Machine-learning estimates, not calculations

When substitutional Li on the Hf sublattice beside La at a Hf site in monoclinic HfO2 is calculated with surrogate HSE06, the fixed-charge binding energy (q = 0) is 1.52 eV.

When a nearest-neighbor pair of a N interstitial and an extra, interstitial Fe atom in diamond-cubic Ge (Fd-3m) is calculated with ML-predicted HSE06, the binding energy (positive if they attract) (between neutral defects) is 1.15 eV.

We ran surrogate HSE06 on S on the Te site paired with substitutional Ta on the Zn sublattice in cubic ZnTe and found that its binding energy with pair and constituents neutral is 0.3 eV.

When the In monovacancy and Mn substituting for In side by side in cubic In2O3 is calculated with ML-predicted HSE06, the binding energy (positive if they attract) (Mn_In(+1) + v_In(+1) → Mn_In–v_In(+2)) is 0.54 eV.

We ran surrogate HSE06 on a complex of a single O atom replacing Ge and interstitial O at nearest-neighbour separation in zinc-blende SiGe (F-43m) (an ordered alloy) and found that its energy gain upon O_Ge(0) + O_i(0) → O_Ge–O_i(0) is 1.27 eV.

When the Ti_C substitutional defect adjacent to P on the Si sublattice in 3C-SiC (F-43m) is calculated with ML-estimated HSE06, the binding energy with the Fermi level at the valence band's top is -0.16 eV.

We ran ML-estimated HSE06 on Ga occupying one Zn site as a nearest neighbour of substitutional Sn on the Zn site in wurtzite ZnO and found that its binding energy of the pair in charge state +2 is -0.49 eV.

When the As_C-Pt_C complex in diamond is calculated with surrogate HSE06, the pair binding energy at total charge +2 is -1.09 eV.